AuSb2 on ZnO(0001) by ML-r2SCAN with HSE06 band edges (remark: this method failed a lab check) -> n-type Schottky barrier -0.35 eV
PtSn/GaN (000-1) contact by ML-r2SCAN with HSE06 band edges (remark: this method failed a lab check) -> n-type Schottky barrier 1.63 eV
Fe₅Si₃/Si (001) contact, with interfacial P by ML-r2SCAN with HSE06 band edges (remark: this method failed a lab check) -> n-type Schottky barrier 0.50 eV
ZrIr₃/AlGaN₂ (10-10) contact by ML-r2SCAN with HSE06 band edges (remark: this method failed a lab check) -> n-type Schottky barrier 2.11 eV
CaSi₂/BeTe (001) contact by ML-r2SCAN with HSE06 band edges (remark: this method failed a lab check) -> n-type Schottky barrier 1.39 eV
NbB/InP (001) contact by ML-r2SCAN with HSE06 band edges (remark: this method failed a lab check) -> n-type Schottky barrier 0.41 eV
IrO₂/Si (110) contact by ML-r2SCAN with HSE06 band edges (remark: this method failed a lab check) -> n-type Schottky barrier 0.46 eV
TaV₂/Ga₂AsP (110) contact by ML-r2SCAN with HSE06 band edges (remark: this method failed a lab check) -> n-type Schottky barrier 1.00 eV
WNi₄/InGaAs₂ (110) contact by ML-r2SCAN with HSE06 band edges (remark: this method failed a lab check) -> n-type Schottky barrier -0.09 eV
TiNi₃/GaP (110) contact by ML-r2SCAN with HSE06 band edges (remark: this method failed a lab check) -> n-type Schottky barrier 1.17 eV
IrGa/4H-SiC (000-1) contact by ML-r2SCAN with HSE06 band edges (remark: this method failed a lab check) -> n-type Schottky barrier 1.30 eV
TaAl₃/ZnO (10-10) contact by ML-r2SCAN with HSE06 band edges (remark: this method failed a lab check) -> n-type Schottky barrier -0.38 eV
Nb₃Sn/α-Ga₂O₃ (0001) contact by ML-r2SCAN with HSE06 band edges (remark: this method failed a lab check) -> n-type Schottky barrier 0.68 eV
Ti₂N/Si (001) contact, with interfacial Zn by ML-r2SCAN with HSE06 band edges (remark: this method failed a lab check) -> n-type Schottky barrier 0.42 eV
CoSi/GaN (0001) contact by ML-r2SCAN with HSE06 band edges (remark: this method failed a lab check) -> n-type Schottky barrier 0.77 eV
Mo₃Ga/BP (001) contact by ML-r2SCAN with HSE06 band edges (remark: this method failed a lab check) -> n-type Schottky barrier 1.16 eV